Surrogate-model predictions

ML-r²SCAN+rVV10 gives hexagonal NiSb(10-10) with a delafossite PtCoO2(0001) overlayer a W_sep of 3.8 J m-2.
ML-r²SCAN+rVV10 predicts that tetragonal Ti3Ge(101) with a monoclinic MoO2(100) overlayer has a W_sep of 3.56 J m-2.